# Values estimated by a neural network for possibly hypothetical materials

With ML-r2SCAN, we obtain for Cr2ZnGe [Pbcn] an imaginary part of the dielectric constant due to interband transitions at 0.5 eV of 34.7. Calculations on trigonal Ba-Ag-Ga compound Ba2Ag6Ga3 [P31m] with ML-r2SCAN yield an imaginary part of the dielectric constant due to interband transitions at 0.5 eV of 74. With ML-r2SCAN, we obtain for tetragonal Ca-Ir-Mg compound CaIrMg5 [P4/mmm] an imaginary part of the dielectric constant due to interband transitions at 0.5 eV of 65. Calculations on hexagonal Ho-V compound Ho5V3 [P63/mcm] with ML-r2SCAN yield an imaginary part of the dielectric constant due to interband transitions at 0.5 eV of 50. Calculations on monoclinic Ba-Al-In compound BaAlIn [C2/m] with ML-r2SCAN yield an imaginary part of the dielectric constant due to interband transitions at 0.5 eV of 22.8. With ML-r2SCAN, we obtain for orthorhombic Mg-Rh-Pd compound Mg6RhPd5 [Cmmm] an imaginary part of the dielectric constant due to interband transitions at 0.5 eV of 61. With ML-r2SCAN, we obtain for tetragonal Mg-Rh-Sn compound Mg3Rh2Sn [P4/mmm] an imaginary part of the dielectric constant due to interband transitions at 0.5 eV of 68. Calculations on monoclinic Mg-Ir-Sn compound MgIrSn3 [C2/m] with ML-r2SCAN yield an imaginary part of the dielectric constant due to interband transitions at 0.5 eV of 50. Calculations on trigonal Gd-Al-Ni-Hg compound Gd6Al5Ni15Hg4 [P-3m1] with ML-r2SCAN yield an imaginary part of the dielectric constant due to interband transitions at 0.5 eV of 90. With ML-r2SCAN, we obtain for LaGe2B6 [Immm] an imaginary part of the dielectric constant due to interband transitions at 0.5 eV of 25.8. With ML-r2SCAN, we obtain for Au8Ge7P9 [Pc] an imaginary part of the dielectric constant due to interband transitions at 0.5 eV of 13.8. Calculations on NbPdZn2 [P4/mmm] with ML-r2SCAN yield an imaginary part of the dielectric constant due to interband transitions at 0.5 eV of 54. With ML-r2SCAN, we obtain for Fe6NiMoN2 [P-6m2] an imaginary part of the dielectric constant due to interband transitions at 0.5 eV of 69. Calculations on tetragonal Ge1 Hg1 Te2 [I-42d] with ML-r2SCAN+rVV10 yield an imaginary part of the dielectric constant due to interband transitions at 0.5 eV of 4.36. Calculations on Fe5F [Cmmm] with ML-r2SCAN yield an imaginary part of the dielectric constant due to interband transitions at 0.5 eV of 51. Calculations on orthorhombic Pd-In compound Pd8In [Immm] with ML-r2SCAN yield an imaginary part of the dielectric constant due to interband transitions at 0.5 eV of 91.